Approximate values from a learned model for real and hypothetical materials (not simulated directly):

[ML-r²SCAN] Pd3Bi2Sb [Cmcm]: longitudinal wave velocity = 3.6 km s⁻¹
[ML-r2SCAN+rVV10] RuAl(110) on AlF3(11−20) (rhombohedral trifluoride structure): interfacial distance = 2.3 Å